Surrogate-model predictions

At the ML-r2SCAN+rVV10 level, P21/m Ir4Si5(001) on R3m InSe(0001) (remark: this method failed a lab check: work of separation) shows an ideal work of separation (W_sep) of 0.6 J/m2.
At the ML-r2SCAN+rVV10 level, ScSe(100) grown on MoP(0001) shows an ideal work of separation (W_sep) of 2.6 J/m2.
At the ML-r2SCAN+rVV10 level, NdGa2(10-12) grown on TmAu(110) shows an ideal work of separation (W_sep) of 2.1 J/m2.
At the ML-r2SCAN+rVV10 level, ZnTiO3(0001) grown on AgI(111)A shows an ideal work of separation (W_sep) of 0.5 J/m2.
According to ML-r2SCAN+rVV10, Al(111) grown on TaMoN(001) has an ideal work of separation (W_sep) of 1.5 J/m2.
According to ML-r2SCAN+rVV10, Fm-3m Ag(100) on I-42d AgInTe2(001) (remark: this method failed a lab check: work of separation) has an ideal work of separation (W_sep) of 1.4 J/m2.
According to ML-r2SCAN+rVV10, K2Se(110) grown on BaSiN2(010) has an ideal work of separation (W_sep) of 0.5 J/m2.
According to ML-r2SCAN+rVV10, PdCoO2(01-15) grown on NiSi(011) has an ideal work of separation (W_sep) of 3.3 J/m2.